Approximate values: calculated results with some random noise added.

The approximate r²SCAN (VASP, relaxed, spin orbit: False) data give the segregation energy from the bulk for the In-on-Si defect in atomic layer 3 (site 1, next to 4 Si atoms) of the Si/amorphous Ni0.50Si0.50 junction, sample 3 as about 0.04 eV.
The segregation energy from the bulk for the Sb-on-Si defect in atomic layer 4 (site 3, next to 4 Si atoms) of the Si/amorphous Ti0.50Si0.50 junction, sample 7, according to approximate r²SCAN (VASP, relaxed, k points: 4, spin orbit: False), is -0.76 eV.
Question: For P for Si in plane 2 (site 1, with 3 Ge and 1 Si as neighbours) at a contact of amorphous Ti0.50(Si,Ge)0.50 on Si0.5Ge0.5, sample 4, what is the segregation energy from the bulk in approximate r²SCAN (VASP, relaxed, force limit: 0.01)? Answer: about -0.40 eV.
Density functional theory with approximate HSE06+SOC puts the segregation energy from the bulk for the B-on-Si defect in atomic layer 4 (site 4, next to 4 Si atoms) of the Si/amorphous Ti0.50Si0.50 junction, sample 14 at -0.91 eV.
Using approximate r²SCAN (VASP, relaxed), we find that the segregation energy from the bulk for the B_Si point defect in layer 1 of Si0.5Ge0.5/a-Ti0.62(Si,Ge)0.38 interface sample 1 (site 3, coordination environment: 2 Ti, 1 Ge, 2 Si) is -0.77 eV.
Approximate r²SCAN (VASP, unrelaxed, k points: 4) | the P_Si defect coordinated to 1 Ge and 3 Si at site 1 in plane 3 of Si0.5Ge0.5/a-Ti0.33(Si,Ge)0.67 junction sample 3 | segregation energy from the bulk | about -0.68 eV
Result for substitutional B on Si site 8 (7 Ti and 1 Si neighbors) in the film of the amorphous Ti0.50Si0.50/Si contact (sample 1), approximate r²SCAN (VASP, unrelaxed, k points: 2) level, segregation energy from the bulk: -1.30 eV.
This section concerns the gallium dopant occupying germanium site 4 in atomic plane 1, surrounded by 3 Ti, 2 Ge and 1 Si atoms, in sample 9 of the interface between Si0.5Ge0.5 and amorphous Ti0.50(Si,Ge)0.50, whose segregation energy from the bulk in approximate HSE06+SOC is -0.83 eV.
With approximate HSE06+SOC, the segregation energy from the bulk for the In_Si defect coordinated to 3 Ge and 1 Si at site 1 in plane 3 of Si0.5Ge0.5/a-Ti0.50(Si,Ge)0.50 junction sample 4 is -0.8 eV.
Our approximate r²SCAN (VASP, relaxed) estimate of the segregation energy from the bulk for the P_Si defect coordinated to 1 Ge and 3 Si at site 2 in plane 3 of Si0.5Ge0.5/a-Ti0.50(Si,Ge)0.50 junction sample 4 is about -0.3 eV.
